Surrogate-model predictions

Formula  Theory  Work of interfacial separation [J/m^2]
ScAl3(100)/Zr(0001)  ML-r2SCAN+rVV10  3.69
SiSe2(010)/LaCuO2(01-12)  ML-r2SCAN+rVV10  0.35
SrGeTeO6(11-20)/tetragonal GeO2(101)  ML-r2SCAN+rVV10  1.38
Pm-3n Cr3Si(100) on P63/mmc Ti2GaN(0001)  ML-r2SCAN+rVV10  4.98